# Surrogate-model predictions for real and hypothetical materials (not first-principles results)

We ran ML-r²SCAN on CsMg2As3O10 (Pbcn) and found that its electronic permittivity by r2SCAN is 2.68.
We ran ML-HSE06 on Sr3MgV2SiO11 (P21/c) and found that its electronic permittivity is 3.20.
When BaZnO2 (Pnma) is calculated with ML-HSE06, on the structure from r2SCAN, the electronic permittivity in HSE06 is 3.76.
When Cd2In2Te5 (C2) is calculated with ML-HSE06, the electronic permittivity is 7.87.